formula & symmetry & method & remark & result \\
\hline
Cu2AuAlF6 & No. 12 & ML-r²SCAN & - & electronic part of the relative permittivity (ε_el) 3.98 \\
LaCu5Ga7 & No. 44 & ML-r²SCAN & - & modulus of rigidity 55 GPa \\
Rb2CaThS4 & No. 10 & ML-r2SCAN+rVV10 & without LO-TO splitting & highest optical phonon frequency at Γ 303 cm^-1 \\
C2/m CuAl(11-2) on P-421m BaTe3(100) & - & ML-r2SCAN+rVV10 with HSE06 band edges & this method failed a lab check & n-type Schottky barrier height 0.72 eV \\